Estimated by a model fitted to DFT

crystal & case & functional & result \\
\hline
C54 TiSi2 & Au_Ti–V_Ti pair & ML-estimated r2SCAN & energy barrier for diffusion (excluding formation) 4.55 eV \\
monoclinic HfO2 & first-neighbour pair formed by an extra C atom between lattice sites and Fe at an interstitial site & ML-HSE06 & binding energy in the neutral charge state 1.52 eV \\